{"compound": "LaZn on BeTe(001)", "method": "ML-r2SCAN with HSE06 band edges", "remark": "this method failed a lab check", "hole barrier [eV]": 1.28}